# Estimates from a network trained on simulations for known or invented materials (not simulated directly)

Calculations on YRu6P4 [P-6m2] with ML-PBEsol yield a shear modulus of 116 GPa.

Calculations on Mn2TeO6 [P2_1/c] with ML-r2SCAN yield a shear modulus of 74 GPa.

Calculations on V2W2O11 [P2_1/c] with ML-r2SCAN+U yield a shear modulus of 43.7 GPa.

Calculations on Cu2SnGeO4 [Pc] with ML-r2SCAN yield a shear modulus of 21.6 GPa.

With ML-r2SCAN+rVV10, we obtain for Cs3Ag2F6 [I4/mmm] a shear modulus of 15.1 GPa.

Calculations on Ba2Pr2Pt2O [I4/mmm] with ML-r2SCAN+rVV10 yield a shear modulus of 19.2 GPa.

Calculations on Tl10Bi4O3 [I4/mmm] with ML-r2SCAN yield a shear modulus of 11.2 GPa.

With ML-r2SCAN, we obtain for MgAu5Ga [P4/mmm] a shear modulus of 23.4 GPa.